Machine-learning estimates, not calculations

HfO2 (space group Pca2_1), complex formed by a Lu-on-Hf substitution and a Mg-on-Hf substitution
functional: ML-estimated HSE06
E_b (energy released on pairing) for n-type limit, E_F = E_c: -0.27 eV

4H-SiC (space group P6_3mc), complex formed by a B-on-Si substitution and a F-on-C substitution
functional: ML-HSE06
E_b (energy released on pairing) for neutral pair from neutral constituents: 4.21 eV

wurtzite GaN (space group P6_3mc), complex formed by a S-on-N substitution and a Co interstitial defect
functional: surrogate HSE06
E_b (energy released on pairing) for S_N^{1+} + Co_i^{1+} → (S_N–Co_i)^{2+}: -0.58 eV

diamond cubic Si (space group Fd-3m), interstitial Fe next to interstitial vanadium (V, which isn't a vacancy)
functional: ML-HSE06
E_b (energy released on pairing) for Fe_i^{0} + vanadium_i^{0} → (Fe_i–vanadium_i)^{0}: 0.74 eV

α-Al2O3, complex formed by a Se-on-O substitution and a vanadium interstitial defect
functional: ML-predicted HSE06
E_b (energy released on pairing) for Se_O^{0} + vanadium_i^{1+} → (Se_O–vanadium_i)^{1+}: 0.43 eV

wurtzite ZnO (space group P63mc), Y on Zn's site next to interstitial Li
functional: ML-HSE06
E_b (energy released on pairing) for Y_Zn^{1+} + Li_i^{1+} → (Y_Zn–Li_i)^{2+}: -0.39 eV

β-Ga2O3, complex formed by a N interstitial defect and a native O interstitial
functional: ML-HSE06
E_b (energy released on pairing) for N_i^{1+} + O_i^{0} → (N_i–O_i)^{1+}: 0.79 eV

quartz (SiO2) (space group P3_221), complex formed by a P-on-Si substitution and a Cu interstitial defect
functional: surrogate HSE06
E_b (energy released on pairing) for P_Si^{1+} + Cu_i^{1-} → (P_Si–Cu_i)^{0}: 2.72 eV

zinc-blende InP (space group F-43m), interstitial K next to interstitial N
functional: ML-HSE06
E_b (energy released on pairing) for K_i^{1+} + N_i^{0} → (K_i–N_i)^{1+}: 0.36 eV